ML-r2SCAN+rVV10 predicts that a Sb(0001) contact to single-layer GaSe has a unrelaxed work of separation of 0.22 J/m².